Approximate values from a learned model for known or invented materials (not first-principles results):

crystal; theory; remark; E_c − E_F at the interface [eV]
monolayer BiOCl on Hf(10-10); ML-r2SCAN+rVV10 with HSE06 band edges; this method failed a lab check; 0.0
TiTe₂ contact to 1L GaSe; ML-r2SCAN+rVV10 with HSE06 band edges; this method failed a lab check; 1.6